Estimates, from a fitted model

Each compound, then its ML-estimated shear modulus [GPa]
Ag3F2: 16.3
ZrN0.8789O0.0561: 145
Zn2PbF8: 27.4
Pr2BaAl2O7: 96
NiTaCr: 99
KCdBr3: 9.4
Sr3Bi3O10: 60
Cu3O7Sr2Y: 67
CsEr3ZnS3F6: 37.0
Zn3Ag2S4: 24.0
La2MnO4: 57
NaCoCl3: 9.2
Y3As2: 40.6
Be2Si0.308Ge0.132Sn0.55Sb0.01: 78
MnNi0.02Cu0.98Sb (F-43m): 34.2
NaCu3Se2: 16.8
Pr2Ge2O7: 53
B6Ca3Ge6Pr: 66
BeSb: 53
CaN: 38.8
Zr5Al4C8: 152
Ba2YRb3O7: 22.5
Zr4NbC5: 182
O0.05In0.95: 8.3